crystal, symmetry, method, result
Tl2ReBr4Cl2, C2/m, ML-r²SCAN+rVV10, hole mass 2.51 m_0
trigonal BrCl3Gd2H2, #156, ML-r²SCAN+rVV10, hole mass 2.48 m_0
monoclinic Ba2Br6O3U2, #12, ML-r²SCAN+rVV10, hole mass 22.6 m_0
monoclinic Ca3Fe2O21Ta6, #15, ML-r²SCAN+U, hole mass 7.1 m_0
SrCaSiAg2F10, P21/c, ML-r2SCAN, hole mass 15.9 m_0
monoclinic AgBiCaTe3, #11, ML-r²SCAN+rVV10, hole mass 0.78 m_0
C22H15Cl2O6As, P1, ML-r²SCAN+rVV10, hole mass 12.3 m_0
rhombohedral Ba4InO12ReW, #160, ML-r2SCAN, hole mass 4.4 m_0
triclinic AuClSe, #2, ML-r²SCAN+rVV10, hole mass 0.96 m_0
triclinic C6H12SrO12S2, #2, ML-r²SCAN+rVV10, hole mass 10.9 m_0
monoclinic C6H8Cl2N2Pd, #13, ML-r²SCAN+rVV10, hole mass 6.2 m_0
triclinic Ba4HfN4, #1, "ML-r²SCAN, averaged at 300 K, over all directions", direction-averaged hole mass 1.97 m_0
monoclinic As12AuK, #15, ML-r2SCAN, hole mass 0.87 m_0
hexagonal Cs3Ge2H9, #194, ML-r2SCAN, hole mass 2.29 m_0
orthorhombic LiORb, #62, ML-r2SCAN, hole mass 6.6 m_0
cubic Br6LiRb2Y, #225, ML-r²SCAN+rVV10, hole mass 1.43 m_0